Estimates from a network trained on simulations for possibly hypothetical materials.

With ML-r2SCAN+rVV10, we obtain for ZrC (001) (rock salt structure) covered by Pb (111) (remark: this method failed a lab check) a work of interfacial separation per unit area of 1.22 J/m².

Calculations on Sr3Pt2Si2 (Immm) with ML-r2SCAN meta-GGA yield a predicted energy gap of 0.00 eV.